Ge3 S4 Se1 U8 (P4/mmm) by ML-DFT-r2SCAN -> absorption of a small sphere in water (400 to 700 nm) 17.8 μm²/μm³